Predictions of a model fitted to DFT (not first-principles results):

amorphous 30.3Al2O3-48.5TiO2-21.2B2O3 (mol%) by ML-r2SCAN+rVV10 (remark: a learned potential made the glass) → E_form -3.04 eV per atom
Mg2TiInPtRh2Au3 [P2/m], neutral In vacancy, In-rich by ML-r2SCAN → energy of formation 1.73 eV
Ra3Ge2WO9 [P-3m1] by ML-r2SCAN+U → bulk modulus 161 GPa
NaTaO3(001) with an Al(001) overlayer by ML-r2SCAN+rVV10 with HSE06 band edges → Ec − EF at the interface -0.08 eV
Sr4In10O19 [#46], (1 2 1) facet, from the bulk band edges by ML-r2SCAN → ionization energy 5.68 eV
Co2Pb(NO3)2Cl2 [P-1] by ML-HSE06 → electronic contribution to the dielectric constant 3.39
NaTa0.25Nb0.75O3/CaZr0.75Ti0.25O3 interface on KTaO3(001) by an ML model of a dielectric-dependent hybrid with spin–orbit coupling (remark: this method failed a lab check) → ΔEv (first layer relative to the second layer) 0.41 eV
GdWN3 [#11], antisite W on the N sublattice (W_N) by ML-r2SCAN with HSE06 band edges (remark: further charges may be stable) → transition level ε(0/+) measured from the VBM 2.19 eV
Mg3Al2N4 [#5], (0 2 1) facet by ML-r2SCAN → surface formation energy 1.81 J/m2
In0.25Ga0.75As0.125P0.875/Al0.5625Ga0.4375As interface on GaAs0.75Sb0.25(001) by ML-HSE06 with spin–orbit coupling (remark: this method failed a lab check) → ΔEv (first layer relative to the second layer) 0.03 eV
PdNiAg4 [#63], interchange of one Ag atom and one Ni atom, charge: 0 by ML-r2SCAN → site-exchange energy for two neighboring atoms -0.09 eV
Y2SiO4Se [Pbcm] by ML-r2SCAN → electronic part of the relative permittivity at the r²SCAN level 4.69
amorphous Ti26As15Te36Se23 by ML-r2SCAN+rVV10 (remark: a learned potential made the glass) → E_form -0.48 eV per atom
a-As50Ge13S24Se13 by an ML model of a learned potential → density 3.87 g/cc
Gd6Al2SiS14 [#143] by ML-r2SCAN and r2SCAN+rVV10 → electronic contribution to the dielectric constant 6.50
Zr6NbAu [I4/mmm], Nb and Zr on each other's sites, charge: 0 by ML-r2SCAN → site-exchange energy for two neighboring atoms 0.02 eV
La(001) on Li3PO4(010) (lithiophosphate structure) by ML-r2SCAN+rVV10 with HSE06 band edges → Ec − EF at the interface 2.53 eV
Zn2Si2As3P [#5], T/K = 300 by ML-r2SCAN → phonon thermal conductivity of the isotopically pure crystal 21.6 W/mK
CaZn3Ni2SbRu [#111] by ML-r2SCAN → bulk modulus 104 GPa
Ti7Ge3O20 [#161], (11-26) facet by ML-r2SCAN → surface formation energy 1.10 J/m2
PtGa2 contact on F-terminated diamond(110) by ML-r2SCAN → interface energy E_int -3.75 J/m2
Mg2Au on Si(111) by ML-r2SCAN with HSE06 band edges (remark: this method failed a lab check) → Ec − EF at the interface 0.60 eV
amorphous 70.7SiO2-20.7MgO-6.5Al2O3-2.2Bi2O3 (mol%) by ML-r2SCAN+rVV10 (remark: a learned potential made the glass) → E_form -2.94 eV per atom
amorphous 91.9GeO2-8.1B2O3 (mol%) by ML-r2SCAN+rVV10 (remark: a learned potential made the glass) → Young modulus 41.2 GPa